# A fitted model's guesses for real and hypothetical materials

ML-HSE06+SOC predicts that In0.6875Ga0.3125As/In0.25Al0.75As0.875Sb0.125 on GaAs(001) (remark: this method failed a lab check) has a CBM of In0.25Al0.75As0.875Sb0.125 relative to In0.6875Ga0.3125As of 0.7 eV.

ML-HSE06+SOC predicts that the Al0.625In0.375Sb/Al0.5625Ga0.4375As0.4375Sb0.5625 heterojunction, pseudomorphic on In0.5Al0.5As0.3125P0.6875(110) (remark: this method failed a lab check) has a CBM of Al0.5625Ga0.4375As0.4375Sb0.5625 relative to In0.375Al0.625Sb of 0.4 eV.

ML-HSE06+SOC predicts that the Ga0.0625In0.9375As/In0.6875Al0.0625Ga0.25As heterojunction, pseudomorphic on In0.625Ga0.375As0.5Sb0.5(001) (remark: this method failed a lab check) has a CBM of In0.6875Al0.0625Ga0.25As relative to In0.9375Ga0.0625As of 0.1 eV.

ML-HSE06+SOC predicts that the InP/In0.3125Al0.6875As0.9375P0.0625 heterojunction, pseudomorphic on InP(001) (remark: this method failed a lab check) has a CBM of In0.3125Al0.6875As0.9375P0.0625 relative to InP of 0.5 eV.